Machine-learning estimates, not calculations

| compound | symmetry | system | method | binding energy (positive if they attract) (Fermi level at mid-gap) [eV] |
|---|---|---|---|---|
| monoclinic HfO2 | P21/c | substitutional N on the O site as a nearest neighbour of the Be-on-Hf substitution | surrogate HSE06 | -0.58 |